compound, space group, functional, wavelength (dip in reflectance) [nm]
monoclinic Rh3Pt19ScLa3, "P2/m, monoclinic", ML-r²SCAN, 501
rhombohedral Al8Zr7Ge8N, "R3m, rhombohedral", ML-r²SCAN, 522
triclinic Pb4Cu3Tl15Y2, "P-1, triclinic", ML-r²SCAN, 485
Nb3Al2Zn3InAu3, Pmmm, ML-r²SCAN, 522
orthorhombic AlGa3Sr4, "Pmm2, orthorhombic", ML-r²SCAN, 482
cubic SnSc3MgHf6La, "F-43m, cubic", ML-r²SCAN, 511
tetragonal Ga2Ag2Ca, "I4/mmm, tetragonal", ML-r²SCAN, 477
tetragonal Al3ZnCu12, "P4/mmm, tetragonal", ML-r²SCAN, 508
rhombohedral Pd2OsAgTi2Sc2, "R-3m, rhombohedral", ML-r²SCAN, 448
Sr2ZrPd4Ga3, P-4m2, ML-r²SCAN, 471
orthorhombic Ba6Ga2Si6Ag3Pt, "Fmmm, orthorhombic", ML-r²SCAN, 505
Sc3HgB5, P-3m1, ML-r²SCAN, 534
monoclinic Ni12In6ZnTa3Sc2, "Pc, monoclinic", ML-r²SCAN, 519
orthorhombic Zn6Y2LaBa3Ge6, "Amm2, orthorhombic", ML-r²SCAN, 507
rhombohedral AlCu3Sr4, "R-3m, rhombohedral", ML-r²SCAN, 474
orthorhombic Ga9Ta8Ba6Ge2, "C2221, orthorhombic", ML-r²SCAN, 501